# Surrogate-model predictions for materials that may not exist (not calculations)

With ML-r2SCAN with HSE06 band edges, we obtain for Mg on Y's site in YSi3N5 (P212121) (remark: further charges may be stable) a (0/1-) acceptor level above the valence band of 1.25 eV.

With ML-DFT-r2SCAN, we obtain for AgIn3As2Se2 (P-4m2) a plasma frequency of 0.75 eV.

With ML-r2SCAN with hybrid band edges, we obtain for Hf$_{0.9}$P$_{0.1}$O$_{2.05}$ on a single-layer WS$_{2}$ substrate (remark: a learned potential made the glass; this method failed a lab check) an electron injection barrier of 1.94 eV.

Calculations on RbNaZnS$_{2}$ (C2/c, #15) with ML-DFT-r2SCAN yield an effective mass of holes of 1.91 m₀.

Calculations on FeSrPt$_{2}$As$_{2}$ (P$\bar{4}$m2, #115) with ML-DFT-r2SCAN yield an E$_{form}$ of -0.65 eV atom⁻¹.

With ML-DFT-r2SCAN, we obtain for Mn$_{8}$Al$_{3}$Zn$_{3}$Cr$_{4}$C$_{6}$ (Pmmm, #47) a plasma frequency of 1.81 eV.

With ML-r2SCAN+rVV10 with HSE06 band edges, we obtain for Cu3Au(111) on Ta3N5(011) (pseudobrookite structure) an electron injection barrier of 0.14 eV.

Calculations on SiSb3Pt3Rh9 (Pbcm) with ML-DFT-r2SCAN yield a predicted band gap of 0.00 eV.

Calculations on NbRh3 on Si(111), with segregated Pt with ML-r2SCAN with HSE06 band edges (remark: this method failed a lab check) yield an electron injection barrier of 0.71 eV.

Calculations on amorphous SiO$_{2}$/HfO$_{2}$ with a mixed-oxide dipole layer (50% Al, 50% Bi) with ML-DFT-r2SCAN (remark: a learned potential made the glass; this method failed a lab check; the HfO2 is largely crystalline) yield a ΔV$_{T}$ of -0.355 V.

With ML-DFT-r2SCAN, we obtain for Sc$_{6}$Ga$_{2}$Sn (Immm, #71) an E$_{form}$ of -0.54 eV atom⁻¹.

Calculations on Be$_{6}$AlInP$_{6}$ (Cmce, #64) with ML-DFT-r2SCAN yield a direction-averaged phonon thermal conductivity of the isotopically pure crystal at 300 K from the Boltzmann transport equation with r2SCAN of 6.7 W m⁻¹ K⁻¹.

Calculations on Ti$_{5}$Ga$_{4}$(011) surface (Pnma, #62) with ML-DFT-r2SCAN yield a specific surface energy of 1.85 J/m².

With ML-r2SCAN+U, we obtain for Ti8Cr2Ga3O23 (Cm) an effective mass of holes of 17.6 m₀.

With an ML model of a dielectric-dependent hybrid+SOC, we obtain for the AgNbO$_{3}$/Ba$_{0.5}$Ca$_{0.5}$SnO$_{3}$ heterojunction, pseudomorphic on PbHfO$_{3}$(001) (remark: this method failed a lab check) a conduction band lineup (Ba$_{0.5}$Ca$_{0.5}$SnO$_{3}$ measured from AgNbO$_{3}$) of 0.20 eV.

With ML-DFT-r2SCAN, we obtain for CuHgSi$_{2}$As$_{4}$ (C2/m, #12) an E$_{form}$ of -0.02 eV atom⁻¹.